Machine-learning estimates, not calculations

Within surrogate HSE06, Sn at a B site beside S in place of one As atom in cubic BAs [F-43m] (remark: shallow levels aren't counted) is found to have a transition level above valence band (+2/0) of 0.88 eV.
B on the Al sublattice and the Fe_Al substitutional defect on neighbouring sites in α-Al2O3 [R-3c] was studied in estimated HSE06 (remark: shallow levels aren't counted), where its energy of the +1/0 transition above the valence band top equals 1.37 eV.
A complex of K at an interstitial site and substitutional P on the Ge site at nearest-neighbour separation in diamond-cubic Ge was studied in ML-HSE06 (remark: shallow levels aren't counted), where its thermodynamic charge transition level (+2/0) from the valence band equals 0.54 eV.
Within ML-predicted HSE06, Mo on Ga's site next to interstitial Na in zinc-blende GaP (remark: shallow levels aren't counted) is found to have a transition level for +2/+1 relative to the VBM of 0.78 eV.
Within ML-predicted HSE06, the Zr_Cu-Cr_i pair in Cu2O [Pn-3m] (remark: shallow levels aren't counted) is found to have a (+2/+1) level measured from the valence band maximum of 0.67 eV.
Br replacing a N atom next to a Ge atom occupying a B site in bulk hexagonal BN was studied in ML-predicted HSE06 (remark: shallow levels aren't counted), where its transition level for +3/+1 relative to the VBM equals 0.87 eV.
Interstitial chlorine beside a V_O vacancy in bromellite (BeO) was studied in estimated HSE06 (remark: shallow levels aren't counted), where its -1/-3 level, VBM-referenced equals 8.39 eV.
Within surrogate HSE06, an extra, interstitial F atom beside Ta on the Hf site in HfZrO4 [Pc] (an ordered alloy) (remark: shallow levels aren't counted) is found to have a transition level above valence band (-2/-4) of 5.22 eV.
Cl on O's site next to Re on Sn's site in α-SnO [P4/nmm] was studied in ML-HSE06 (remark: shallow levels aren't counted), where its transition level above valence band (+3/+2) equals 0.01 eV.
Ca on Sn's site next to Mg on Sn's site in tetragonal rutile SnO2 was studied in estimated HSE06 (remark: shallow levels aren't counted), where its thermodynamic charge transition level (-3/-4) from the valence band equals 2.7 eV.
Substitutional La on the Ga site paired with an interstitial N atom at nearest-neighbour distance in In0.5Ga0.5As, with In and Ga in alternate (001) planes (the real alloy is mostly random) was studied in surrogate HSE06 (remark: shallow levels aren't counted), where its 0/-1 level relative to the VBM equals 0.48 eV.
Within ML-HSE06, the Cl_O-N_i pair in fluorite CeO2 (remark: shallow levels aren't counted) is found to have a +4/+3 ionization level above the VBM of 1.21 eV.
Within surrogate HSE06, the Cu_Y-C_i complex in cubic Y2O3 [Ia-3] (remark: shallow levels aren't counted) is found to have a -2/-3 level, VBM-referenced of 4.58 eV.
Within ML-estimated HSE06, the first-neighbour pair formed by Ga on the Si sublattice and the Ga_Si substitutional defect in orthorhombic Si2N2O (remark: shallow levels aren't counted) is found to have a transition level above valence band (0/-1) of 0.96 eV.
Within estimated HSE06, the W_Mo substitutional defect paired with one Li atom in place of a host Mo atom at nearest-neighbour distance in 2H-MoS2 [P63/mmc] (remark: shallow levels aren't counted) is found to have a thermodynamic -1/-2 level above the valence band of 0.66 eV.
Within surrogate HSE06, a complex of a single Li interstitial and the Ga_Ti substitutional defect at nearest-neighbour separation in rutile TiO2 [P42/mnm] (remark: shallow levels aren't counted) is found to have a +1/0 charge-state transition energy above the VBM of 0.3 eV.
Within ML-estimated HSE06, Ta on Al's site next to interstitial Li in rhombohedral perovskite LaAlO3 (remark: shallow levels aren't counted) is found to have a ε(+1/0) referenced to the valence band edge of 5.28 eV.
Within ML-HSE06, the first-neighbour pair formed by Li occupying one Si site and N occupying one O site in α-quartz SiO2 [P3221] (remark: shallow levels aren't counted) is found to have a (+1/0) level measured from the valence band maximum of 2.01 eV.
Within surrogate HSE06, an extra Mn atom between lattice sites immediately neighbouring the Zn-on-Si substitution in diamond cubic Si (remark: shallow levels aren't counted) is found to have a ε(+1/0) − E_V of 0.43 eV.
Within surrogate HSE06, a complex of Ti on the Ge site and an Y_Ge substitution in rutile GeO2 (remark: shallow levels aren't counted) is found to have a ε(0/-1) above the valence band maximum of 0.69 eV.
Within estimated HSE06, the 1NN complex of the Ca_Ga substitutional defect with substitutional Sr on the Ga site in wurtzite GaN (remark: shallow levels aren't counted) is found to have a transition level above valence band (0/-1) of 0.71 eV.
The Cl_i-H_i complex in 3C-SiC [F-43m] was studied in ML-estimated HSE06 (remark: shallow levels aren't counted), where its thermodynamic +2/0 level above the valence band equals 1.07 eV.
Sc on Hf's site next to interstitial Cr in monoclinic HfO2 was studied in surrogate HSE06 (remark: shallow levels aren't counted), where its -2/-3 thermodynamic level (from VBM) equals 5.68 eV.
A complex of W at a Zn site and a H_i interstitial in cubic ZnS was studied in surrogate HSE06 (remark: shallow levels aren't counted), where its transition level above valence band (+1/0) equals 2.2 eV.
Within ML-HSE06, Al on the Zr sublattice as a nearest neighbour of Ag occupying one Zr site in monoclinic ZrO2 (remark: shallow levels aren't counted) is found to have a transition level above valence band (-2/-3) of 2.23 eV.
The 1NN complex of one Zr atom in place of a host Si atom with the C-on-N substitution in β-Si3N4 was studied in estimated HSE06 (remark: shallow levels aren't counted), where its transition level above valence band (+1/0) equals 1.27 eV.
Within ML-predicted HSE06, a complex of hafnium at a scandium site and the oxygen vacancy in bixbyite Sc2O3 (remark: shallow levels aren't counted) is found to have a transition level above valence band (0/-1) of 5.17 eV.
W replacing a Ga atom paired with a Cl interstitial in zinc-blende GaSb was studied in ML-estimated HSE06 (remark: shallow levels aren't counted), where its +1/0 charge-state transition energy above the VBM equals 0.17 eV.
Within ML-HSE06, the first-neighbour pair formed by a single Fe atom replacing La and the Hf-on-La substitution in hexagonal La2O3 (remark: shallow levels aren't counted) is found to have a transition level above valence band (+2/+1) of 0.92 eV.
A single Ba atom replacing Zr immediately neighbouring a single Ge atom replacing Si in zircon-type ZrSiO4 was studied in surrogate HSE06 (remark: shallow levels aren't counted), where its transition level above valence band (+1/0) equals 0.47 eV.
Within ML-estimated HSE06, the N_C-Pd_C complex in cubic diamond (C) (remark: shallow levels aren't counted) is found to have a transition level above valence band (0/-1) of 3.04 eV.
An interstitial Ga atom immediately neighbouring P at a site normally held by Ga in zinc-blende GaAs [F-43m] was studied in surrogate HSE06 (remark: shallow levels aren't counted), where its position of the +3/+1 level above the VBM equals 0.33 eV.